According to ML-r2SCAN+rVV10, the NbSe2/monolayer MoSi2N4 junction has a work of separation without relaxation of 0.3 J/m^2.

According to ML-r2SCAN+rVV10, the Ag (100)/monolayer WS2 junction has a work of separation without relaxation of 0.7 J/m^2.

At the ML-r2SCAN+rVV10 level, the Sb (01-12)/monolayer WSSe (S side down) junction shows a work of separation without relaxation of 0.3 J/m^2.

At the ML-r2SCAN+rVV10 level, monolayer ZrS3 on Ni(111) shows a work of separation without relaxation of 2.5 J/m^2.

At the ML-r2SCAN+rVV10 level, the Au (100)/monolayer GaSe junction shows a work of separation without relaxation of 0.6 J/m^2.

At the ML-r2SCAN+rVV10 level, the Rh (111)/monolayer PtS2 junction shows a work of separation without relaxation of 2.0 J/m^2.

At the ML-r2SCAN+rVV10 level, the Sb (0001)/monolayer MoS2 junction shows a work of separation without relaxation of 0.3 J/m^2.

According to ML-r2SCAN+rVV10, the NbS2/monolayer PtS2 junction has a work of separation without relaxation of 0.3 J/m^2.